Estimates, from a fitted model

ML-estimated band-gap energy [eV]:
Li2ZnSiTe4 | 1.9
Cu0.635In0.564Al0.036Si0.39S2 | 2.3
PrBr2.76F0.24 | 4.8
PrH2I | 2.6
NiP2O4 | 3.7
KAl0.8Ga0.2Te2 | 2.1
AlS9SbY4 (Aea2, orthorhombic) | 2.2
Ga0.52Sb1.48Se0.3 | 0.66
TlVSe2 | 0.39
YFeN2 | 0.79
CdIn4Br6 (P4/mnc, tetragonal) | 2.4
Tb3Si2S8Br | 2.9
Na5GaSe4 | 2.8
Cr3Bi2N4O18 | 2.6
NaHo(MoO4)2 | 3.8
CaTa0.03Nb0.97NO2 (Pnma, orthorhombic) | 2.1